Task: estimate the ML-r2SCAN result for B1 Ge2 Rh2 Sr1 [P4/mmm, #123].
Answer: plasma energy 3.93 eV